Machine-learning estimates, not calculations

Task: estimate the surrogate HSE06 result for the (O_S–K_i) defect complex in 2H-tungsten(IV) sulfide (P63/mmc).
Answer: E_bind (E_F at the VBM, energy cost of separating the pair) 0.14 eV